Please note that all values here are machine-learned estimates of the indicated method's results, not actual calculations or measurements. Some random noise has been added.

The table lists the ML-estimated r2SCAN interfacial segregation energy for substitutional Sn on the Si site at the boundary between Si(110) and a film of IrGa (remark: an idealized interface) as -0.63 eV.
In the ML-estimated HSE06 description of interstitial vanadium in the first coordination shell of a substitutional Ta atom in silicon, the pair binding energy (neutral charge states, negative if unbound) is 2.1 eV.
The incremental binding energy (separate cluster and interstitial minus the combined complex, all neutral) for interstitial O trapped by a single BiV defect in germanium, according to ML-estimated HSE06, is 1.7 eV.
The binding energy (drop in energy from two distant neutral defects to one neutral pair) for a defect pair in fluorite CeO2 with a single Mo interstitial next to substitutional Zr on the Ce site, according to ML-estimated HSE06, is 1.4 eV.
ML-estimated HSE06 puts the neutral-state binding energy for SiGe (F-43m) with C on the Ge sublattice sitting right next to Zr at a site normally held by Ge at 0.5 eV.
Note on B on a host lattice site at the interface of Mg (hcp) on SiGe(001) (remark: an idealized interface): solute segregation energy (energy with the dopant at its preferred interface site less that with it in the semiconductor) with ML-estimated r2SCAN is -0.7 eV.
For a single C atom replacing Si in the interfacial region of ZrGe2/SiGe(001) (remark: an idealized interface), we find the ML-estimated r2SCAN segregation energy per dopant atom to be about 0.7 eV.
Density functional theory with ML-estimated HSE06 puts the neutral-pair binding energy for Ru at an interstitial site next to a single vanadium interstitial in Si (Fd-3m) at 1.0 eV.
For an interstitial H atom held at the dopant-decorated vacancy BeV in Si (Fd-3m), the ML-estimated HSE06 interstitial binding energy (relative to the existing neutral cluster and a distant neutral interstitial, positive if bound) is 2.8 eV.
Note on silicon containing the Ta interstitial attached to a dopant-vacancy complex of composition SeV (remark: all defects neutral): interstitial trapping energy with ML-estimated HSE06 is 3.3 eV.
The value we adopt for the ML-estimated HSE06 interstitial trapping energy of silicon containing a single S interstitial attached to the vacancy-dopant cluster C3V (remark: all defects neutral) is about 4.1 eV.
For the Sr_Ge substitutional defect next to Mg on a host lattice site in germanium, the pair binding strength (energy by which the neutral pair lies below its separate neutral constituents) at the ML-estimated HSE06 level of theory is 2.1 eV.
The ML-estimated r2SCAN functional places the impurity-modified work of separation for the Pd(001)/polar orthorhombic hafnia-type ZrO2(110) junction incorporating 4.5e14 H atoms per square centimetre (remark: not checked against measurements) at 1.10 J/m2.
The relaxed adhesion energy (work per area to split the interface, minimized over which surface keeps the impurity) for Na(110) on B-ended MoB2(0001) (rhombohedral MoB2 structure) with 11.3 atoms/nm² of Mg between them (remark: this method has passed no lab check, and failed one on pairs that react), according to ML-estimated r2SCAN+rVV10, is 1.1 J/m2.
